# Neural-network predictions for known or invented materials

Calculations on amorphous Ge49Se35Sb16 with ML-r2SCAN+rVV10 (remark: a learned potential made the glass) yield a modulus of elasticity in tension of 38 GPa.
With ML-r2SCAN, we obtain for amorphous Hf67Cu33 (remark: a learned potential made the glass; the modulus is about 15% above a fully relaxed glass's) a modulus of elasticity in tension of 88 GPa.
Calculations on amorphous Zn0.6In0.4O1.2 with ML-r2SCAN+rVV10 (remark: a learned potential made the glass) yield a modulus of elasticity in tension of 99 GPa.
With ML-r2SCAN+rVV10, we obtain for amorphous Si0.55Y0.45O0.58N0.8 (remark: a learned potential made the glass) a modulus of elasticity in tension of 137 GPa.
Calculations on amorphous Ge0.86Na0.14O0.93N0.57 with ML-r2SCAN+rVV10 (remark: a learned potential made the glass) yield a modulus of elasticity in tension of 83 GPa.
With ML-r2SCAN+rVV10, we obtain for amorphous Nb2O5-HfO2-Ta2O5 (38.7 mol% HfO2 and 5.6 mol% Ta2O5, balance Nb2O5) (remark: a learned potential made the glass) a modulus of elasticity in tension of 80 GPa.
With ML-r2SCAN+rVV10, we obtain for amorphous B2O3/ZrO2/Al2O3-doped SiO2 (8 mol% B2O3, 6.8 mol% ZrO2 and 5.7 mol% Al2O3) (remark: a learned potential made the glass) a modulus of elasticity in tension of 61 GPa.
Calculations on amorphous Ta2O5-TiO2-ZnO (36 mol% ZnO and 24.2 mol% Ta2O5, balance TiO2) with ML-r2SCAN+rVV10 (remark: a learned potential made the glass) yield a modulus of elasticity in tension of 100 GPa.
Calculations on amorphous Sr59H35N6 at 1.776 g/cm³ with ML-r2SCAN+rVV10 (remark: a learned potential made the glass) yield a modulus of elasticity in tension of 25 GPa.
With ML-r2SCAN, we obtain for amorphous Ga62Ni38 (remark: a learned potential made the glass; the modulus is about 15% above a fully relaxed glass's) a modulus of elasticity in tension of 96 GPa.
With ML-r2SCAN+rVV10, we obtain for amorphous Si41Fe40Zn19 oxide (remark: a learned potential made the glass) a modulus of elasticity in tension of 74 GPa.
With ML-r2SCAN+rVV10, we obtain for amorphous Ge26Se29Te45 (remark: a learned potential made the glass) a modulus of elasticity in tension of 18 GPa.
With ML-r2SCAN, we obtain for amorphous Fe38Ni37Pd25 (remark: a learned potential made the glass; the modulus is about 15% above a fully relaxed glass's) a modulus of elasticity in tension of 114 GPa.
Calculations on amorphous Se58Te36As6 with ML-r2SCAN+rVV10 (remark: a learned potential made the glass) yield a modulus of elasticity in tension of 16 GPa.
Calculations on amorphous N49Fe33P13Sc5 with ML-r2SCAN (remark: a learned potential made the glass; the modulus is about 15% above a fully relaxed glass's) yield a modulus of elasticity in tension of 131 GPa.
Calculations on amorphous S80Mg17Al3 oxide with ML-r2SCAN+rVV10 (remark: a learned potential made the glass) yield a modulus of elasticity in tension of 44 GPa.